Properties predicted by machine learning for materials that may not exist (not first-principles results):

Calculations on cubic Si(110) with a tetragonal BaWO4(101) overlayer with ML-r²SCAN+rVV10 yield a shortest interatomic distance across the interface of 1.72 Å. Calculations on trigonal MgO2H2(0001) with a cubic Fe(100) overlayer with ML-r²SCAN+rVV10 yield a shortest interatomic distance across the interface of 2.12 Å. Calculations on L12 HfIr3(110) with a tetragonal ZrSiSe(001) overlayer, lattice match 4 with ML-r²SCAN+rVV10 yield a shortest interatomic distance across the interface of 2.37 Å. With ML-r²SCAN+rVV10, we obtain for trigonal Tm2O2S(01-11) with a monoclinic MgGeO3(110) overlayer a shortest interatomic distance across the interface of 1.99 Å. Calculations on trigonal SiO2(01-11) with a tetragonal HgCdTe2(100) [zincblende (110)] overlayer with ML-r²SCAN+rVV10 yield a shortest interatomic distance across the interface of 2.05 Å. Calculations on BePtF6(01-12) [R-3] with an orthorhombic GeS(100) overlayer with ML-r²SCAN+rVV10 yield a shortest interatomic distance across the interface of 2.24 Å. Calculations on tetragonal AgAlS2(110) with a fcc Au(100) overlayer with ML-r²SCAN+rVV10 yield a shortest interatomic distance across the interface of 2.45 Å. Calculations on tetragonal ZrO2(101) with a cubic InSb(110) overlayer, lattice match 3 with ML-r²SCAN+rVV10 yield a shortest interatomic distance across the interface of 2.19 Å. Calculations on marcasite-type NiSb2(101) with a tetragonal PbTiO3(100) overlayer with ML-r²SCAN+rVV10 yield a shortest interatomic distance across the interface of 2.40 Å. With ML-r²SCAN+rVV10, we obtain for R-3m LiCoO2(0001) on P-4m2 InGaAs2(100) [zincblende (110)] a shortest interatomic distance across the interface of 2.54 Å. With ML-r²SCAN+rVV10, we obtain for orthorhombic Al4CO4(110) with an orthorhombic Ta3I7(110) overlayer a shortest interatomic distance across the interface of 2.44 Å. With ML-r²SCAN+rVV10, we obtain for tetragonal CdGeAs2(100) with a cubic NaCl(110) overlayer a shortest interatomic distance across the interface of 2.69 Å. With ML-r²SCAN+rVV10, we obtain for orthorhombic Y3TaO7(110) with a fluorite ThO2(110) overlayer a shortest interatomic distance across the interface of 2.16 Å. With ML-r²SCAN+rVV10, we obtain for bcc Ra(100) with a cubic AuZn(100) overlayer, lattice match 3 a shortest interatomic distance across the interface of 3.11 Å. Calculations on cubic GaAs(100) with a hexagonal V2AlC(0001) overlayer, lattice match 2 with ML-r²SCAN+rVV10 yield a shortest interatomic distance across the interface of 2.43 Å. With ML-r²SCAN+rVV10, we obtain for cubic RuAl(110) with a hexagonal Sr(10-11) overlayer a shortest interatomic distance across the interface of 2.86 Å. With ML-r²SCAN+rVV10, we obtain for cubic NiS(100) with a hexagonal PbI2(0001) [4H polytype] overlayer a shortest interatomic distance across the interface of 3.41 Å. Calculations on cubic CsHgF3(110) with a hexagonal Ti(10-11) overlayer with ML-r²SCAN+rVV10 yield a shortest interatomic distance across the interface of 1.88 Å. With ML-r²SCAN+rVV10, we obtain for cubic SrTiO3(110) with a tetragonal Na2HgO2(001) overlayer, lattice match 3 a shortest interatomic distance across the interface of 2.26 Å. Calculations on cubic TaN(100) with a cubic GeTe(100) overlayer with ML-r²SCAN+rVV10 yield a shortest interatomic distance across the interface of 2.74 Å. With ML-r²SCAN+rVV10, we obtain for cubic AlP(100) with a cubic SrZrO3(100) overlayer a shortest interatomic distance across the interface of 1.76 Å. With ML-r²SCAN+rVV10, we obtain for tetragonal SnO2(110) with a bcc W(100) overlayer a shortest interatomic distance across the interface of 1.97 Å. With ML-r²SCAN+rVV10, we obtain for orthorhombic ScAlN2(100) [wurtzite (11-20)] with a cubic FeNi3(100) overlayer a shortest interatomic distance across the interface of 1.95 Å. Calculations on Cmcm CaSO4(010) on P21/c La2SiO5(100) with ML-r²SCAN+rVV10 yield a shortest interatomic distance across the interface of 2.39 Å.